Please note that all values here are machine-learned estimates of the indicated method's results, not actual calculations or measurements. Some random noise has been added.

The interfacial work of separation (both surfaces relaxed, impurity retained by the one that binds it more strongly) for niobium(110) on alumina(11-20) (corundum type) with B at 0.40 monolayer coverage between them (remark: this method failed a lab check: a work of adhesion's change between two substrates), according to ML-r2SCAN+rVV10, is 1.99 J/m².
This section concerns molybdenum(110) bonded to CrB-structured vanadium monoboride (101) with 3.7 atoms/nm² of P in between (remark: this method has passed no lab check, and failed one on pairs that react), whose work of separation in ML-r2SCAN+rVV10 is about 3.7 J/m².
Based on ML-r2SCAN meta-GGA, the relaxed interfacial work of separation for the interface between molybdenum(110) and β-YF3-structured yttrium fluoride (010) containing F impurities at 6.0e14 cm⁻² (remark: not checked against measurements) is estimated at 0.5 J/m².
Applied to tin(100) on rock salt-structured lithium fluoride (001) with Cl impurities at 7.0e14 cm⁻² where the two meet (remark: this method failed a lab check: a work of adhesion's change between two substrates), ML-r2SCAN+rVV10 gives the relaxed work of separation (cost per unit area of detaching the film, with the impurity on the more favourable face) as about 0.3 J/m².
Note that the ML-r2SCAN meta-GGA relaxed work of separation (impurity left on the energetically preferred surface) for Al-terminated 211 MAX-structured vanadium aluminum carbide (0001) coated with strontium(111), with 0.57 ML of B at the boundary (remark: not checked against measurements) is 1.77 J/m².
Property: work of separation after relaxation; system: gold(001) on rutile-structured tin dioxide (100) with F at 1.00 monolayer coverage between them (remark: this method failed a lab check: a work of adhesion's change between two substrates); ML-r2SCAN+rVV10 value: 1.4 J/m².
